Estimated by a model fitted to DFT

formula  space group  system  theory  binding energy of the complex for neutral defects (energy released on pairing) [eV]
o-HfO2  Pca21, orthorhombic  complex formed by a P-for-O substitution and a Sc-for-Hf substitution  estimated DFT-HSE06  2.46